# Output of a DFT surrogate (not first-principles results)

Within ML-RPBE, the (001) surface of Mg2V2O7 [C2/m] is found to have an energy of chlorine adsorption with the revised Perdew–Burke–Ernzerhof (RPBE) functional of 1.23 eV.
The (1 3 1) surface plane of NiSi5 [Cmmm] was studied in an ML model of the study of adsorption in HSE06 (starting from r2SCAN's structures), where its CO adsorption energy (HSE06) equals -0.81 eV.
The (3 1 -2) surface plane of SrMg4O5 [C2/m] was studied in an ML model of the study of adsorption in HSE06 (starting from r2SCAN's structures), where its NH3 adsorption energy (HSE06) equals -0.68 eV.
Within ML-RPBE, the (1 0 0) surface plane of AgPd8 [I4/mmm] is found to have an energy of hydrogen adsorption with the revised Perdew–Burke–Ernzerhof (RPBE) functional of -0.38 eV.
Within ML-RPBE, the (0 0 1) surface plane of Pd8Ti3 [C2/m] is found to have an energy of oxygen adsorption with the revised Perdew–Burke–Ernzerhof (RPBE) functional of -0.64 eV.
Within an ML model of the study of adsorption in HSE06 (starting from r2SCAN's structures), the (1 0 3) surface plane of Au4AgPtPd2 [P4/mmm] is found to have a DFT-HSE06 adsorption energy of atomic sulfur of -1.22 eV.
Within ML-r2SCAN meta-GGA, the (114) surface of Sr2Pt4Si2Bi [I-4m2] is found to have an adsorption energy E_ads of Cl at the r2SCAN level of -1.95 eV.
Within an ML model of the study of adsorption in HSE06 (starting from r2SCAN's structures), the (0001) surface plane of Zn3SrSb3 [R-3] is found to have a CO adsorption energy (HSE06) of -0.29 eV.
Within ML-r2SCAN meta-GGA, the (0001) surface plane of Nb6Fr2P3S6 [P-62m] is found to have an adsorption energy E_ads of H at the r2SCAN level of 0.53 eV.
The (1 0 0) surface plane of Mo3Cu8Ga10Sc12Cs3 [Cmc2_1] was studied in ML-RPBE, where its *CO adsorption energy ΔE from RPBE equals -0.75 eV.
The (101) surface of LaSc3Ga4 [Pmma] was studied in ML-RPBE, where its energy of oxygen adsorption with the revised Perdew–Burke–Ernzerhof (RPBE) functional equals -2.60 eV.
The (001) surface of MnIn2I4 [I-42m] was studied in an ML model of the study of adsorption in HSE06 (starting from r2SCAN's structures), where its DFT-HSE06 adsorption energy of atomic hydrogen equals 1.41 eV.
The (2 2 1) surface plane of Fe3Y2B6 [Cmmm] was studied in an ML model of the study of adsorption in HSE06+D4 (starting from r2SCAN's structures), where its H2O adsorption energy (HSE06+D4) equals -1.09 eV.
Within ML-RPBE, the (103) surface of Ni29Ga5P5 [P4/mmm] is found to have an energy of nitrogen adsorption with the revised Perdew–Burke–Ernzerhof (RPBE) functional of -0.38 eV.
Within ML-RPBE, the (11-1) surface of KCeVO5 [C2/c] is found to have an energy of oxygen adsorption with the revised Perdew–Burke–Ernzerhof (RPBE) functional of 3.04 eV.
Within ML-RPBE, the (1 0 0) surface plane of Ga24In7PbN32 [P-43m] is found to have an energy of oxygen adsorption with the revised Perdew–Burke–Ernzerhof (RPBE) functional of 1.20 eV.
Within an ML model of the study of adsorption in HSE06 (starting from r2SCAN's structures), the (1 1 0) surface plane of ThCeCN [P4/mmm] is found to have a DFT-HSE06 adsorption energy of atomic oxygen of -1.34 eV.
The (1 0 0) surface plane of yttrium monophosphide (YP) [Fm-3m] was studied in ML-r2SCAN meta-GGA, where its ΔE_ads(H2O) at the r²SCAN level equals -0.62 eV.
The (0 1 0) surface plane of Pd5B [Cm] was studied in ML-RPBE, where its energy of oxygen adsorption with the revised Perdew–Burke–Ernzerhof (RPBE) functional equals 0.70 eV.
The (0 0 1) surface plane of gallium orthotantalate (GaTaO4) [Pbcn] was studied in ML-RPBE, where its energy of hydrogen adsorption with the revised Perdew–Burke–Ernzerhof (RPBE) functional equals 0.69 eV.
The (110) surface of KAcPdO3 [C2/m] was studied in an ML model of the study of adsorption in HSE06 (starting from r2SCAN's structures), where its DFT-HSE06 adsorption energy of atomic fluorine equals -0.51 eV.
Within an ML model of the study of adsorption in HSE06 (starting from r2SCAN's structures), the (0 1 0) surface plane of CuAlTi2 [Cmcm] is found to have a DFT-HSE06 adsorption energy of atomic oxygen of -1.88 eV.
The (0001) surface plane of Np3Th5S8 [R-3m] was studied in ML-BEEF-vdW, on RPBE's structures, where its OH adsorption energy (BEEF-vdW) equals -2.12 eV.
Within ML-RPBE, the (0 0 1) surface plane of SiV6Au7 [C2/m] is found to have a *CH3 adsorption energy ΔE from RPBE of 0.97 eV.
The (0 1 0) surface plane of GaOs2Tm2DyGe2 [Cmcm] was studied in ML-RPBE, where its *OOH adsorption energy ΔE from RPBE equals 1.85 eV.
The (3-1-24) surface plane of CoCrCa2B4O12 [R-3] was studied in an ML model of the study of adsorption in HSE06 (starting from r2SCAN's structures), where its DFT-HSE06 adsorption energy of atomic hydrogen equals -1.79 eV.
The (105) surface of Ni3PdZn4 [I4/mmm] was studied in ML-RPBE, where its energy of chlorine adsorption with the revised Perdew–Burke–Ernzerhof (RPBE) functional equals -0.92 eV.
The (1 0 2) surface plane of Bi2AlTi4 [I4/mcm] was studied in ML-RPBE, where its *CO adsorption energy ΔE from RPBE equals -2.34 eV.
Within ML-BEEF-vdW, on RPBE's structures, the (10-10) surface plane of Al10Ni7Mg4 [P-3] is found to have a S adsorption energy (BEEF-vdW) of -2.08 eV.
The (0 1 0) surface plane of double perovskite MnCoSm2O6 was studied in an ML model of the study of adsorption in HSE06+D4 (starting from r2SCAN's structures), where its OH adsorption energy (HSE06+D4) equals -0.05 eV.
Within ML-RPBE, the (1 1 1) surface plane of Au4Ir15Sn4Co15 [P2/m] is found to have an energy of hydrogen adsorption with the revised Perdew–Burke–Ernzerhof (RPBE) functional of -0.45 eV.
The (1 0 0) surface plane of ruthenium monophosphide (RuP) [P2_13] was studied in an ML model of the study of adsorption in HSE06 (starting from r2SCAN's structures), where its DFT-HSE06 adsorption energy of atomic hydrogen equals -0.29 eV.